Within ML-r2SCAN+D3, amorphous Ge31As16Se53 (remark: a learned potential made the glass) is found to have a formation energy of -0.10 eV/atom.
Within ML-DFT (r2SCAN), amorphous Si0.64Al0.32Y0.04O1.82 (remark: a learned potential made the glass) is found to have a formation energy of -2.99 eV/atom.
amorphous Y0.41Al0.33La0.26O1.5 was studied in ML-DFT (r2SCAN) (remark: a learned potential made the glass), where its formation energy equals -3.47 eV/atom.
amorphous Al63Ir24Ti13 oxynitride with 33% N was studied in ML-DFT (r2SCAN) (remark: a learned potential made the glass), where its formation energy equals -2.23 eV/atom.
Within ML-r2SCAN+D3, amorphous Si0.14As0.1Te0.38Se0.38 (remark: a learned potential made the glass) is found to have a formation energy of -0.09 eV/atom.
amorphous Si0.09As0.14Sb0.13Se0.18S0.46 was studied in ML-r2SCAN+D3 (remark: a learned potential made the glass), where its formation energy equals -0.24 eV/atom.
amorphous Ga14Se86 was studied in ML-r2SCAN+D3 (remark: a learned potential made the glass), where its formation energy equals -0.12 eV/atom.
amorphous silicon tantalum oxynitride (Ta/(Si+Ta) = 0.15, N/(N+O) = 0.13) was studied in ML-DFT (r2SCAN) (remark: a learned potential made the glass), where its formation energy equals -2.61 eV/atom.
amorphous Sn0.11Ge0.14Sb0.27S0.48 was studied in ML-r2SCAN+D3 (remark: a learned potential made the glass), where its formation energy equals -0.21 eV/atom.
amorphous silicon strontium tantalum oxynitride (Sr/(Si+Sr+Ta) = 0.21, Ta/(Si+Sr+Ta) = 0.17, N/(N+O) = 0.34) was studied in ML-DFT (r2SCAN) (remark: a learned potential made the glass), where its formation energy equals -2.32 eV/atom.
amorphous silicon aluminum oxynitride (Al/(Si+Al) = 0.405, N/(N+O) = 0.37) was studied in ML-DFT (r2SCAN) (remark: a learned potential made the glass), where its formation energy equals -2.22 eV/atom.
Within ML-DFT (r2SCAN), amorphous Ta52Si30Al18 oxynitride with 38% N (remark: a learned potential made the glass) is found to have a formation energy of -2.15 eV/atom.
amorphous Ge0.14Si0.21Sb0.3Te0.23Se0.12 was studied in ML-r2SCAN+D3 (remark: a learned potential made the glass), where its formation energy equals 0.02 eV/atom.
amorphous As24Ge8Te68 was studied in ML-r2SCAN+D3 (remark: a learned potential made the glass), where its formation energy equals 0.11 eV/atom.
amorphous lanthanum silicon aluminum oxynitride (Si/(La+Si+Al) = 0.36, Al/(La+Si+Al) = 0.17, N/(N+O) = 0.2) was studied in ML-DFT (r2SCAN) (remark: a learned potential made the glass), where its formation energy equals -2.97 eV/atom.
Within ML-r2SCAN+D3, amorphous Ge49Si13Se32S6 (remark: a learned potential made the glass) is found to have a formation energy of -0.09 eV/atom.
Within ML-DFT (r2SCAN), amorphous As99La1 oxynitride with 37% N (remark: a learned potential made the glass) is found to have a formation energy of -1.19 eV/atom.
Within ML-DFT (r2SCAN), amorphous silicon magnesium oxynitride (Mg/(Si+Mg) = 0.16, N/(N+O) = 0.1) (remark: a learned potential made the glass) is found to have a formation energy of -2.69 eV/atom.
amorphous Ga0.2Te0.38Se0.42 was studied in ML-r2SCAN+D3 (remark: a learned potential made the glass), where its formation energy equals -0.22 eV/atom.
amorphous Ga0.09Ge0.26Se0.33S0.32 was studied in ML-r2SCAN+D3 (remark: a learned potential made the glass), where its formation energy equals -0.30 eV/atom.
amorphous silicon lanthanum oxynitride (La/(Si+La) = 0.25, N/(N+O) = 0.27) was studied in ML-DFT (r2SCAN) (remark: a learned potential made the glass), where its formation energy equals -2.57 eV/atom.
Within ML-DFT (r2SCAN), amorphous Mg73Si27 oxynitride with 21% N (remark: a learned potential made the glass) is found to have a formation energy of -2.45 eV/atom.
Within ML-r2SCAN+D3, amorphous Sb20Ge27S53 (remark: a learned potential made the glass) is found to have a formation energy of -0.17 eV/atom.
Within ML-DFT (r2SCAN), amorphous tantalum silicon lanthanum oxynitride (Si/(Ta+Si+La) = 0.34, La/(Ta+Si+La) = 0.26, N/(N+O) = 0.4) (remark: a learned potential made the glass) is found to have a formation energy of -2.35 eV/atom.